Within ML-r2SCAN, La2Mg2In15 (R-3m) is found to have an estimated bandgap of 0.00 eV.

C26H22N6O8 (P-1) was studied in ML-r2SCAN+rVV10, where its estimated bandgap equals 2.11 eV.

Within ML-r2SCAN, Sc2TiO5 (P1) is found to have an estimated bandgap of 3.51 eV.

Sr2Sc2O5 (P2_1/c) was studied in ML-TASK, where its estimated bandgap equals 5.04 eV.

Within ML-r2SCAN+rVV10, C13H15Cl2NO3Ru (P-1) is found to have an estimated bandgap of 2.50 eV.

Within ML-r2SCAN, Cu27Pb2Ge24Bi4 (C2/m) is found to have an estimated bandgap of 0.00 eV.

Within ML-r2SCAN, K3Th6Ta6Se7O6 (C2/m) is found to have an estimated bandgap of 0.00 eV.

SrYAuTe2Se (Cmcm) was studied in ML-r2SCAN+rVV10, where its estimated bandgap equals 1.01 eV.

Within ML-r2SCAN, Gd3O4 (P-31m) is found to have an estimated bandgap of 0.48 eV.

Within ML-r2SCAN, Te8AgHf2 (C2/m) is found to have an estimated bandgap of 0.00 eV.

Fe3NiP2Ir9Ru3 (P-1) was studied in ML-r2SCAN, where its estimated bandgap equals 0.00 eV.

Within ML-r2SCAN, La7YSi2Sb2 (Pm) is found to have an estimated bandgap of 0.00 eV.

Within ML-r2SCAN+U+rVV10, calcium bromide (CaBr2) (R3m) is found to have an estimated bandgap of 4.82 eV.

Ca5Pd4Au (P4/mmm) was studied in ML-r2SCAN, where its estimated bandgap equals 0.00 eV.

Within ML-r2SCAN, GaZr2TiN5 (I-43m) is found to have an estimated bandgap of 0.51 eV.

ScPd2Au3 (R-3m) was studied in ML-r2SCAN, where its estimated bandgap equals 0.00 eV.

Within ML-r2SCAN, MgPd2Si (Fm-3m) is found to have an estimated bandgap of 0.00 eV.

Ti2FeCrB8 (R3m) was studied in ML-r2SCAN, where its estimated bandgap equals 0.00 eV.

FrMgIn2GeF13 (R-3) was studied in ML-r2SCAN, where its estimated bandgap equals 5.64 eV.

Be4Zn7P6S23 (P-1) was studied in ML-r2SCAN, where its estimated bandgap equals 3.04 eV.

ZnMgRh2 (P4/mmm) was studied in ML-r2SCAN, where its estimated bandgap equals 0.00 eV.

Within ML-r2SCAN+rVV10, Mg2ZnBeTe4 (Pc) is found to have an estimated bandgap of 2.69 eV.

Mg5NiPd6 (I4/mmm) was studied in ML-r2SCAN, where its estimated bandgap equals 0.00 eV.

Y3Sc9Ti4C16 (P4/mmm) was studied in ML-r2SCAN, where its estimated bandgap equals 0.00 eV.